Surrogate-model predictions

Task: estimate the estimated HSE06 result for cadmium on the hafnium site next to a missing hafnium atom in monoclinic HfO2.
Answer: binding energy (attraction positive) for Cd_Hf(-2) + v_Hf(0) → Cd_Hf–v_Hf(-2) 0.58 eV

Task: estimate the surrogate HSE06 result for the nearest-neighbour configuration of a single O vacancy and a single Mn atom replacing Zr in monoclinic ZrO2 (P21/c).
Answer: binding energy for E_F pinned at the conduction band's bottom 0.36 eV